Estimates, from a fitted model

For each compound: ML-estimated atomic volume Ω [Å³]; ML-estimated thermal conductivity λ [W m⁻¹ K⁻¹]; ML-estimated hardness [gigapascals]
Sc2CrCo5B2 | 11.4 6.6 12.3
Sm4Se3N2 (C2/m) | 24 2.78 4.55
In4Cl7 | 29 0.86 0.65
Ca11Ir4O24 | 12.9 3.86 7.7
Zn2InFeAg2S6 | 21 1.25 2.26
CeP2H2S6 | 21 1.51 1.93
Sr2Cr3As1.8V0.2O2 | 16.5 2.74 5.6
DyNi4B | 12.4 27.9 7.0